Task: estimate the ML-hybrid DFT (HSE06) result for the (110) surface of PtSnSe (Pca21) (from the bulk band edges).
Answer: VBM depth below vacuum 5.29 eV

Task: estimate the ML-hybrid DFT (HSE06) result for the (001) orthorhombic Pb2OIF surface (Cmme) (from the bulk band edges).
Answer: VBM depth below vacuum 6.59 eV

Task: estimate the ML-hybrid DFT (HSE06) result for the (112) surface of CaO2 (I41/acd) (from the bulk band edges).
Answer: VBM depth below vacuum 5.24 eV

Q: What does ML-r2SCAN+rVV10 give for the (100) monoclinic Ca7In2Te4Se9 surface (C2) (from the bulk band edges)?
A: The VBM depth below vacuum is 5.10 eV.